Surrogate-model predictions for known or invented materials (not first-principles results)

At the ML-HSE06 level, a V_Ag center in AgMgGaTe3 (Cm, no. 8) (remark: further charges may be stable) shows a transition level above valence band (0/-1) of 0.07 eV.

At the ML-HSE06 level, a V_Ag center in BaAgP (P-62m, no. 189) (remark: further charges may be stable) shows a transition level above valence band (0/-1) of 0.00 eV.

According to ML-HSE06, a Sb_i center in AlSb (aluminum antimonide) (remark: further charges may be stable) has a transition level above valence band (0/-1) of 0.94 eV.

According to ML-r²SCAN with HSE06 band edges, an In_Se center in Mg2In2Se4S (P-3m1, no. 164) (remark: further charges may be stable) has a transition level above valence band (0/-1) of 1.43 eV.